Machine-learning estimates, not calculations

Formula & Theory & Remark & W_sep [J/m2] \\
\hline
P42/mnm MnF2(110) on P41212 SiO2(100) & ML-estimated r²SCAN+rVV10 & - & 1.87 \\
PdGe(111) deposited on Tm(10-10) & ML-estimated r²SCAN+rVV10 & - & 3.42 \\
I4/mmm HfH2(101) on Pnma BaI2(100) & ML-estimated r²SCAN+rVV10 & this method failed a lab check: work of separation & 0.35 \\
YB6(110) deposited on InP(110) & ML-estimated r²SCAN+rVV10 & this method failed a lab check: work of separation & 1.63 \\
V5Si3(100) deposited on BP(110) & ML-estimated r²SCAN+rVV10 & this method failed a lab check: work of separation & 3.21 \\
ZnPtF6(01-12) deposited on trigonal SiO2(01-11) & ML-estimated r²SCAN+rVV10 & - & 1.17 \\
La(111) on Nb-ended Nb2AlC(0001) (211 MAX structure) & ML-estimated r²SCAN+rVV10 & this method has passed no lab check, and failed one on pairs that react & 3.09 \\
RbF(100) deposited on ZnSe2(100) & ML-estimated r²SCAN+rVV10 & - & 0.2 \\
V3B2(110) deposited on Hf(10-11) & ML-estimated r²SCAN+rVV10 & - & 4.95 \\
Tm(0001) deposited on Nb5N6(0001) & ML-estimated r²SCAN+rVV10 & - & 3.32 \\
P21/m TaSe3(10-1) on P63mc InN(0001)B & ML-estimated r²SCAN+rVV10 & this method failed a lab check: work of separation & 0.56 \\
Co2FeAl(110) deposited on ZrGe(110) & ML-estimated r²SCAN+rVV10 & - & 2.9 \\
α-cristobalite-structured SiO2(101) covered by Ta(110) & ML-estimated r²SCAN+rVV10 & this method failed a lab check: a work of adhesion's change between two substrates & 0.88 \\
CrO2(100) deposited on Mo2GaC(0001) & ML-estimated r²SCAN+rVV10 & - & 3.37 \\
NbRu(101) deposited on TaN(11-20) (P-6m2) & ML-estimated r²SCAN+rVV10 & - & 4.23 \\
NiAl(110) deposited on AgAlO2(10-10) & ML-estimated r²SCAN+rVV10 & this method failed a lab check: work of separation & 1.71 \\